Crystal  Space group  Theory  Reflectance at a wavelength of 650 nm [%]
barium rhodium indium oxide Ba$_{2}$RhInO$_{6}$  I4/mmm, #139  ML-r2SCAN  27